Estimated by a model fitted to DFT

InGaZnO4 (P2/m), Ag substituting for Zn next to a Na atom at an interstitial site, an ordered alloy | estimated HSE06 (remark: shallow levels aren't counted) | location of ε(+1/0) above the valence band edge 0.56 eV